Task: estimate the ML-r²SCAN+D4 result for Ba1 O4 Tm2 (space group #63).
Answer: static dielectric constant 18.6

Task: estimate the ML-r²SCAN+U and HSE06 result for Ba3 La3 O14 Si2 Ta1 (space group #150).
Answer: static dielectric constant 17.3

Q: What does ML-r²SCAN and r²SCAN+rVV10 give for Ca1 Cu1 Sc1 Te3 (space group #146)?
A: The static dielectric constant is 19.8.

Q: What does ML-r²SCAN and r²SCAN+rVV10 give for KZnSbTe3 (space group P21/m)?
A: The static dielectric constant is 29.2.

Task: estimate the ML-DFT-r2SCAN result for Bi1 Ga2 Te4 (space group #126).
Answer: static dielectric constant 19.4

Task: estimate the ML-r²SCAN+U and HSE06 result for Mn1 Ni6 O8 (space group #225).
Answer: static dielectric constant 10.3

Task: estimate the ML-r²SCAN+U and HSE06 result for Ba3 O8 W2 (space group #5).
Answer: static dielectric constant 17.4

Task: estimate the ML-r²SCAN+U and HSE06 result for Cs4 Fe2 O5 (space group #14).
Answer: static dielectric constant 11.1

Q: What does ML-r²SCAN, with HSE06's ε∞ give for Nb1 O4 V1 (space group #109)?
A: The static dielectric constant is 90.

Q: What does ML-r²SCAN and r²SCAN+rVV10 give for Al1 Hg1 Li1 Te3 (space group #8)?
A: The static dielectric constant is 11.4.

Q: What does ML-r²SCAN and r²SCAN+rVV10 give for Ba2 Hg1 O4 Zn1 (space group #121)?
A: The static dielectric constant is 18.4.

Q: What does ML-HSEsol give for Cd1 Ge1 Rb2 S4 (space group #121)?
A: The static dielectric constant is 7.5.

Q: What does ML-PBEsol+U give for Ag3 Au1 I12 (space group #2)?
A: The static dielectric constant is 16.7.

Q: What does ML-DFT-r2SCAN give for C₁₀H₈ClNO (space group #2)?
A: The static dielectric constant is 4.06.

Q: What does ML-DFT-r2SCAN give for As2 O5 Pt1 Sr1 (space group #36)?
A: The static dielectric constant is 10.3.

Task: estimate the ML-DFT-r2SCAN result for Ge8 Rb6 Sc1 Ti1 (space group #9).
Answer: static dielectric constant 12.4

Task: estimate the ML-HSEsol result for Ba3 Gd1 S6 Ti1 (space group #167).
Answer: static dielectric constant 15.1

Task: estimate the ML-r²SCAN+U, with HSE06's ε∞ result for copper(II) metavanadate (CuV₂O₆) (space group #2).
Answer: static dielectric constant 11.1

Task: estimate the ML-r²SCAN+rVV10 and PBEsol+U result for Lu2 Mn1 Te4 (space group #227).
Answer: static dielectric constant 14.1

Task: estimate the ML-r²SCAN and r²SCAN+rVV10 result for Rb2InTe2 (space group P21/c).
Answer: static dielectric constant 8.9

Task: estimate the ML-DFT-r2SCAN result for Hf2TiN4 (space group P2/c).
Answer: static dielectric constant 91

Task: estimate the ML-DFT-r2SCAN result for MgHfN2 (space group Pnma).
Answer: static dielectric constant 18.5

Task: estimate the ML-DFT-r2SCAN result for Ag4 Cd1 Ge2 Po7 (space group #21).
Answer: static dielectric constant 22.1

Q: What does ML-r²SCANh give for Hf1 O5 Te1 (space group #9)?
A: The static dielectric constant is 13.4.

Q: What does ML-DFT-r2SCAN give for O12 Th3 Ti1 Zr2 (space group #5)?
A: The static dielectric constant is 29.1.

Task: estimate the ML-r²SCANh result for Ba3 Br2 O2 (space group #17).
Answer: static dielectric constant 12.0

Task: estimate the ML-DFT-r2SCAN result for B2 Mg1 O5 Sr1 (space group #61).
Answer: static dielectric constant 7.9

Task: estimate the ML-r²SCAN and r²SCAN+rVV10 result for CuTcO4Br (space group P-1).
Answer: static dielectric constant 7.8

Task: estimate the ML-DFT-r2SCAN result for Ca3 N3 V1 (space group #63).
Answer: static dielectric constant 17.0

Q: What does ML-DFT-HSE06 give for DyNbO4 (space group I41/amd)?
A: The static dielectric constant is 11.6.

Q: What does ML-DFT-r2SCAN give for H6 Li2 Pd1 (space group #225)?
A: The static dielectric constant is 14.2.

Task: estimate the ML-DFT-r2SCAN result for Al4 Bi1 O14 Pb2 Sb3 (space group #8).
Answer: static dielectric constant 20.2